| formula | symmetry | system | method | remark | result |
|---|---|---|---|---|---|
| Zr4Rh2W3N7 | P63/mmc | Rh and Zr on each other's sites, charge: 0 | ML-DFT-r2SCAN | - | E_f (close antisite pair) 3.4 eV |
| HfW2 on Ge(110) | - | - | ML-r²SCAN with HSE06 band edges | this method failed a lab check | Schottky barrier Φn 0.5 eV |
| NiAs deposited on AlGaN2(000-1) | - | - | ML-r²SCAN with HSE06 band edges | this method failed a lab check | Schottky barrier Φn 2.3 eV |
| Ca3Ga2P4 | C2/c | Si_Ga center | ML-r²SCAN with HSE06 band edges | further charges may be stable | charge-state transition level (0/+) referenced to the VBM 1.6 eV |
| amorphous Ge0.2Si0.12Te0.68 | - | - | an ML model of a learned potential | - | density (d) 4.9 g/cm^3 |
| interface of YxBi1−xGaO3 (x = 0.5) with PbTiO3 on PrScO3(001) | - | - | an ML model of a dielectric-dependent hybrid + spin-orbit coupling | this method failed a lab check | conduction band step from Y0.5Bi0.5GaO3 to PbTiO3 -1.4 eV |
| pyrochlore Bi2Ru2O7(100) on a MAX-phase Ti2AlN(0001) substrate | - | - | ML-r²SCAN+rVV10 | this method failed a lab check | ideal work of separation (W_sep) 5.6 J m⁻² |
| C22H18 | P-1 | Pb_C center | ML-r²SCAN with HSE06 band edges | further charges may be stable | charge-state transition level (0/+) referenced to the VBM 0.7 eV |
| Sc2TiTl3BiO8 | P-1 | (01-1) surface, from the bulk band edges | ML-DFT-HSE06 | - | ionisation energy 5.1 eV |
| N5Ta2V | P2_1/c | Si_V center | ML-DFT-HSE06 | further charges may be stable | charge-state transition level (-/0) referenced to the VBM 0.2 eV |
| amorphous Ge0.18Sb0.51Te0.31 | - | - | ML-r²SCAN with HSE06's shift | a learned potential made the glass; this method failed a lab check | estimated Tauc gap 0.3 eV |
| Al2As2Cu2O4Y | C2/m | - | ML-DFT-r2SCAN | - | plasma frequency 3.0 eV |
| GeOS | I-42d | - | ML-DFT-PBEsol | - | shear modulus μ 17 GPa |
| Fe(110) on rock salt-structured MgO(001) | - | - | ML-r²SCAN+rVV10 | this method failed a lab check | separation work 1.0 J m⁻² |
| Na8LiGa6PS12 | Pnnm | - | ML-DFT-r2SCAN | - | isotopically pure average lattice thermal conductivity at 300 K (r2SCAN, BTE) 1.2 W/m-K |
| bcc calcium | - | Sn as a dilute alloying solute | ML-DFT-r2SCAN | - | solution energy referenced to the solute's elemental chemical potential -1.4 eV |
| Cr2Ga3O18Ti3W2 | P2_1 | - | ML-r²SCAN+U | - | hole effective mass mp* 11 m_0 |
| B2BaO6Pd | R-3 | - | ML-DFT-r2SCAN | - | hole effective mass mp* 2.9 m_0 |
| amorphous SiO2–HfO2 dielectric stack incorporating a layer of Ba–Bi–O with cation fractions of 50% Ba and 50% Bi | - | - | ML-DFT-r2SCAN | a learned potential made the glass; this method failed a lab check; the HfO2 is largely crystalline | threshold voltage shift ΔVth -1.16 V |
| amorphous Ta0.58Y0.42O2.08 | - | - | ML-DFT-r2SCAN | a learned potential made the glass | low-frequency dielectric constant 19 |
| Te in Ru at 850 K | - | - | ML-DFT-r2SCAN | - | Gibbs free energy of grain boundary segregation -1.0 eV |
| B3H12N2Rb | P2_1/c | - | ML-DFT-HSE06 | - | estimated band-gap energy 7.3 eV |
| manganese(II) iodide | P3m1 | - | ML-r²SCAN and r²SCAN+rVV10 | - | high-frequency dielectric constant 4.7 |
| chalcopyrite CuAlTe2(110) on a cubic LuPd(110) substrate | - | - | ML-r²SCAN+rVV10 | this method failed a lab check | ideal work of separation (W_sep) 1.7 J m⁻² |